Estimates from a network trained on simulations for known or invented materials (not first-principles results):

formula	theory	interface energy [J/m²]
ScNi2Ga/AlGaSb2(001) Schottky junction	ML-r²SCAN	0.29
LaPd5/AlGaN2(10-10) Schottky junction	ML-r²SCAN	0.93
Yb3Si5/diamond(111) Schottky junction	ML-r²SCAN	3.39
HfSi on CdTe(110)	ML-r²SCAN	0.98
platinum digermanide/In2AsP(001) Schottky junction	ML-r²SCAN	0.64
Sc5Sn3/gallium arsenide (100) Schottky junction	ML-r²SCAN	-0.70
NbCr2/gallium phosphide (100) Schottky junction	ML-r²SCAN	0.41
LaSn3 on AlGaAs2(001)	ML-r²SCAN	0.05